This document contains no calculations or measurements, only machine-learned estimates of what each named method would give. Some random noise has been added.

Turning to a vacancy with three Al on neighbouring lattice sites in diamond-cubic Ge (Fd-3m) after capturing an extra Zr atom between lattice sites (remark: all defects neutral), the estimated HSE06 stepwise interstitial binding energy amounts to 1.9 eV.
The estimated HSE06 number for the binding energy (positive if they attract) (between neutral defects) of a monovacancy next to an interstitial silver atom in diamond-cubic germanium is about 3.0 eV.
The table lists the estimated HSE06 complex binding energy (neutral defects, positive = bound) for the Hf$_{\mathrm{Ge}}$–Cl$_{\mathrm{Ge}}$ pair in diamond-cubic germanium as 2.4 eV.
The entry for a vacancy of Si next to interstitial Au in zinc-blende SiGe (F-43m, an ordered alloy) records the estimated HSE06 binding energy (positive if they attract) (between neutral defects) as 3.5 eV.
Next is the defect in Si made by adding Ag at an interstitial site to a single SeV defect, where estimated HSE06 puts the interstitial trapping energy (energy before capture minus energy after, neutral charge states throughout) at 4.0 eV.
The entry for Pt on Ge's site next to Te on Ge's site in diamond-cubic Ge (Fd-3m) records the estimated HSE06 binding energy (isolated defects minus complex) for neutral pair from neutral constituents as 2.0 eV.
Applied to the B_i–N_i center in germanium (Ge), estimated HSE06 gives the association energy for neutral pair from neutral constituents (positive if bound) as 3.4 eV.
Property: binding energy (neutral defects, positive means attraction); system: N on Ge's site next to interstitial Fe in zinc-blende SiGe (F-43m, an ordered alloy); estimated HSE06 value: 2.0 eV.
For the (Be_Si–Be_Si) defect complex in Si-I, the Eb for neutral pair from neutral constituents (positive = bound) at the estimated HSE06 level of theory is about 0.7 eV.
Here the interstitial binding energy (relative to the existing neutral cluster and a distant neutral interstitial, positive if bound) for a single Nb interstitial held at a vacant site bordered by one Sb in substitutional positions in silicon is given by estimated HSE06 as about 2.7 eV.
